However they are worded, all statements below give machine-learned estimates of the named method's results, not calculations or measurements. Some random noise has been added.

Turning to a vacancy with one P and one C on neighbouring lattice sites in silicon, the surrogate HSE06 full dissociation energy (cost of separating the cluster into a vacancy and individual dopants, all neutral) amounts to about 2.4 eV.
Based on surrogate HSE06, the binding energy (cost of moving the two defects far apart, all species neutral) for Co on the Ge sublattice next to Na substituting for Si in SiGe, ordered as zinc blende (the real alloy is random) is estimated at about 0.9 eV.
Here the interstitial trapping energy for the complex formed when Mo at an interstitial site joins a cluster of four Sb substituted next to a vacancy in Ge (Fd-3m) (remark: all defects neutral) is given by surrogate HSE06 as 1.68 eV.
The entry for substitutional B on the Si site paired with an interstitial Zr atom at nearest-neighbour distance in SiGe, ordered as zinc blende (the real alloy is random) records the surrogate HSE06 pairing energy (isolated neutral defects minus neutral pair, positive if bound) as about 1.5 eV.
For the dopant-decorated vacancy Be2PV in germanium, we find the surrogate HSE06 vacancy-dopant cluster binding energy (amount by which the neutral cluster lies below all its isolated neutral parts) to be 2.96 eV.
We report the surrogate HSE06 overall cluster binding energy (all species neutral, positive when more stable than the fully separated parts) for the Zn2Sb2V cluster in silicon as 7.3 eV.
The short answer is that the surrogate HSE06 defect-pair binding energy (all species neutral, positive for attraction) for Sb substituting for Si adjacent to C occupying one Si site in Si is -0.03 eV.
For the interstitial detachment energy (cost of moving the added interstitial far from the cluster, all species neutral) of the Mo_i defect bound to a cluster of two Al substituted next to a vacancy in silicon, surrogate HSE06 yields 2.3 eV.
The surrogate HSE06 functional places the defect binding energy (pair and separate parts all uncharged, positive means bound) for the first-neighbour pair formed by Pd at an interstitial site and the Sc-on-Si substitution in SiGe at 2.00 eV.
The entry for the nearest-neighbour pair of an interstitial Sc atom and the Sc-on-Ge substitution in SiGe, ordered as zinc blende (the real alloy is random) records the surrogate HSE06 neutral complex binding energy as 2.11 eV.
For a monovacancy with two Zn and one In substituted in its first shell in germanium, the surrogate HSE06 overall cluster binding energy (all species neutral, positive when more stable than the fully separated parts) is about 2.79 eV.
Note on the complex formed when an extra Ta atom between lattice sites joins a monovacancy with one P substituted in its first shell in silicon: trapping energy (energy released when the neutral cluster binds one more neutral interstitial) with surrogate HSE06 is 3.1 eV.
For the pairwise binding energy of a defect pair in Si (Fd-3m) with one Re atom in place of a host Si atom next to Sc substituting for Si (remark: all defects neutral), surrogate HSE06 yields about 2.0 eV.
